Machine-learning estimates, not calculations

monoclinic HfO2, C_i defect as a nearest neighbour of one Sn atom in place of a host Hf atom / ML-predicted HSE06 / binding energy (positive if they attract) (Sn_Hf(0) + C_i(0) → Sn_Hf–C_i(0)) 0.42 eV
α-Al2O3 (space group R-3c), Lu on Al's site next to interstitial Cu / ML-HSE06 (remark: shallow levels aren't counted) / energy of the +3/+2 transition above the valence band top 0.82 eV
ZrO2, Co interstitial carrying total charge +3, monoclinic / ML-predicted r2SCAN / kinetic barrier to long-range diffusion 3.51 eV
4H-SiC, Ni at an interstitial site immediately neighbouring a vacancy on the Si sublattice / surrogate HSE06 / fixed-charge binding energy (q = -1) 2.87 eV